Surrogate-model predictions

crystal & theory & remark & interfacial work of separation [J/m^2] \\
\hline
P21/m MoTe2(001) on Cmcm BaZnOS(110) & ML-estimated r2SCAN+rVV10 & this method failed a lab check: work of separation & 0.52 \\
Fm-3m Cu(110) on Ia-3 Y2O3(110) & ML-estimated r2SCAN+rVV10 & this method failed a lab check: work of separation & 1.74 \\
I4/mcm Mo5Si3(110) on Fddd TiSi2(010) & ML-estimated r2SCAN+rVV10 & - & 3.68 \\
Ni(100) [Fm-3m]/BaSnF6(01-12) [R-3] interface & ML-estimated r2SCAN+rVV10 & this method failed a lab check: work of separation & 0.67 \\
Ta$_{2}$Ni (211) (I4/mcm)/Pd$_{3}$S (001) (Cmcm) & ML-estimated r2SCAN+rVV10 & - & 4.28 \\
ScAl$_{3}$ (100) (Pm$\bar{3}$m)/W$_{2}$B (211) (I4/mcm) & ML-estimated r2SCAN+rVV10 & - & 4.08 \\
YSe (100) (Fm$\bar{3}$m)/Ga$_{2}$Te$_{5}$ (121) (I4/m) & ML-estimated r2SCAN+rVV10 & this method failed a lab check: work of separation & 1.38 \\
P4/mmm NbRu(101) on Fm-3m Pt(110) & ML-estimated r2SCAN+rVV10 & - & 5.27 \\
Ca$_{4}$Sb$_{2}$O (001) (I4/mmm)/CaO$_{2}$ (001) (I4/mmm) & ML-estimated r2SCAN+rVV10 & - & 0.74 \\
CaH$_{2}$ (100) (Pnma)/Ca$_{2}$GeO$_{4}$ (100) (Pnma) & ML-estimated r2SCAN+rVV10 & - & 0.75 \\
P4/mcc NbTe4(100) on P63/mmc PtSn(10-10) & ML-estimated r2SCAN+rVV10 & - & 0.7 \\
Cu$_{3}$Al (100) (Pmmn)/TlAgTe (001) (Pnma) & ML-estimated r2SCAN+rVV10 & this method failed a lab check: work of separation & 1.22 \\
Cu$_{2}$GeSe$_{3}$ (010) (Cc)/CaSnO$_{3}$ (100) (Pnma) & ML-estimated r2SCAN+rVV10 & - & 1.23 \\
Mg (0001) (P6$_{3}$/mmc)/AuZn (100) (Pm$\bar{3}$m) & ML-estimated r2SCAN+rVV10 & - & 2.24 \\
NbGe$_{2}$ (0001) (P6$_{2}$22)/TaS$_{2}$ (0001) (P6$_{3}$/mmc) & ML-estimated r2SCAN+rVV10 & - & 1.32 \\
I4/mmm TiAl3(001) on R-3m HgIn(10-14) & ML-estimated r2SCAN+rVV10 & - & 2.12 \\